Approximate values from a learned model for real and hypothetical materials (not calculations)

[ML-r²SCAN] Ru (P63/mmc), dilute Ti solute: solution energy E_sol (elemental solute reference) = -1.09 eV
[ML-r²SCAN] Ir3Bi3In3Mg6O22 (P3m1): incompressibility = 151 GPa
[ML-r²SCAN] Fe5Y (F-43m): average linear thermal expansion coefficient at 300 K = 13.2 ppm/°C
[ML-r²SCAN] crystalline Ta3HfN4 on amorphous HfO2 (remark: a learned potential made the glass; this method failed a lab check): gate electrode EWF = 4.45 eV
[ML-r²SCAN] Cu2AsNbO7 (Cm) (remark: without LO-TO splitting): ω_max(Γ) = 902 1/cm
[ML-r²SCAN] Zn2CoTi (F-43m): predicted bandgap = 0.00 eV
[ML-DD-RSH-CAM] Sr2DyNbO6 (P21/c), V on Dy's site (remark: further charges may be stable; 4f levels left out): (1+/0) CTL above the VBM = 3.11 eV
[ML-r2SCAN+rVV10 with HSE06 band edges] I41/amd Sn(100) on P-3m1 SrZn2As2(10-11), fit 3 (remark: this method failed a lab check): n-type Schottky barrier = 0.91 eV
[ML-r²SCAN] InMgCu2Se4 (100) (I-4): r2SCAN-calculated sulfur adsorption energy ΔE_S = -0.31 eV
[ML-r2SCAN+rVV10] two-layer HfTeSe (remark: this method failed a lab check): work of separation W_sep = 0.287 J/m²
[ML-HSE06] Zn3Y6AcF27 (P4/mmm): optical permittivity ε_opt = 2.17
[ML-HSE06+SOC] junction between InxGa1−xAs (x = 0.125) and In0.4375Al0.5625As0.375P0.625, (001) orientation, at the in-plane lattice constant of GaAs (remark: this method failed a lab check): VBO (In0.125Ga0.875As relative to In0.4375Al0.5625As0.375P0.625) = 0.59 eV
[ML-r2SCAN+rVV10] Bi (R-3m), dilute Co solute: solution energy E_sol (elemental solute reference) = 2.28 eV
[ML-r²SCAN] 29.3Al2O3·49.6SiO2·21.1La2O3 glass (remark: a learned potential made the glass): ΔEf = -3.26 eV/atom
[ML-r²SCAN] Li7Ge2 (Cmmm), neutral V_Ge defect, Ge-rich: energy of formation = 2.17 eV
[ML-r²SCAN] Ga31Ge16AsTe16 (P2): G-modulus = 32.9 GPa
[ML-r2SCAN+rVV10] K2BaSnTe4 (I-42m), (101) surface: ionization potential (IP) = 4.29 eV
[ML-PBEsol] ZnTi6N4 (P-3m1), (01-14) surface: surface energy = 1.90 J/m²
[ML-r²SCAN] Nb12Ta3EuLa3Sb16 (P4/mmm): E_form = -0.55 eV/atom
[ML-r²SCAN] Ca2BaLi4Si2N6 (C2/m): predicted bandgap = 2.63 eV
[ML-r2SCAN+rVV10] Ga3AlSr3O9 (P21/m): incompressibility = 102 GPa
[ML-r2SCAN+rVV10 with HSE06 band edges] ZrSiSe/single-layer ZrS2 (remark: this method failed a lab check): n-type Schottky barrier = 0.28 eV
[ML-r2SCAN+rVV10] PtCuS4 (P-3): ωp = 2.39 eV
[ML-r2SCAN+rVV10] Fm-3m KH(110) on I-42d CdSnP2(110), fit 2 (remark: this method failed a lab check): W_sep = 1.16 J/m²